Machine-learning estimates, not calculations

Pmmn Ag3Sn(001) on Fm-3m ScSe(100) | ML-estimated r2SCAN+rVV10 | W_sep 1.03 J/m²
P-6m2 WC(10-10) on C2/c CaAl4O7(100) | ML-estimated r2SCAN+rVV10 (remark: this method failed a lab check: work of separation) | W_sep 0.98 J/m²
ZrN(100)/BaSnO₃(100) | ML-estimated r2SCAN+rVV10 (remark: this method failed a lab check: work of separation) | W_sep 2.62 J/m²
RuAl(100)/hexagonal CdS(101̄0) | ML-estimated r2SCAN+rVV10 (remark: this method failed a lab check: work of separation) | W_sep 2.28 J/m²